Estimated by a model fitted to DFT

| Crystal | Functional | Remark | Ideal work of separation [J/m2] |
|---|---|---|---|
| Ag(100) [Fm-3m]/Re(10-10) [P63/mmc] interface | ML-estimated r²SCAN+rVV10 | - | 3.32 |
| TaN(10-10) [P-62m]/K3As(10-10) [P63/mmc] interface | ML-estimated r²SCAN+rVV10 | this method failed a lab check: work of separation | 1.53 |
| PtP2(100) [Pa-3]/Zr3GeO8(001) [I-42m] interface | ML-estimated r²SCAN+rVV10 | - | 1.2 |
| Pb(111) on Al-ended Nb2AlC(0001) (211 MAX structure) | ML-estimated r²SCAN+rVV10 | this method has passed no lab check, and failed one on pairs that react | 1.59 |
| YB6(110) [Pm-3m]/PdSi(101) [Pnma] interface | ML-estimated r²SCAN+rVV10 | - | 2.35 |
| Ti2AlN(0001) [P63/mmc]/BaCO3(100) [Pnma] interface | ML-estimated r²SCAN+rVV10 | this method failed a lab check: work of separation | 1.43 |
| Cmcm ZrSi2(001) on I4/m CsAgO(110) | ML-estimated r²SCAN+rVV10 | this method failed a lab check: work of separation | 1.05 |
| Pm-3m MgAu(111) on Fm-3m ZrO2(111) | ML-estimated r²SCAN+rVV10 | this method failed a lab check: work of separation | 1 |
| Ir2Si(100) [Pnma]/ZrTe3(001) [P21/m] interface | ML-estimated r²SCAN+rVV10 | - | 1.92 |
| Fm-3m Rh(110) on P-4m2 HgCdTe2(100) [zincblende (110)] | ML-estimated r²SCAN+rVV10 | this method failed a lab check: work of separation | 2.39 |
| Cmc21 Bi2SiO5(100) on P-43m Cu3TaS4(110) | ML-estimated r²SCAN+rVV10 | - | 0.89 |
| TiAlN2(001) [P4/mmm] [rock salt (100)]/K2Se(111) [Fm-3m] interface | ML-estimated r²SCAN+rVV10 | this method failed a lab check: work of separation | 0.37 |